rutile-type tin dioxide (110) with a bismuth (0001) overlayer | ML-r2SCAN+rVV10 with HSE06 band edges | φBn: -0.47 eV
Mg₇Cd₂O₉ [Immm, #71] | ML-optB86b-vdW | predicted band gap: 2.21 eV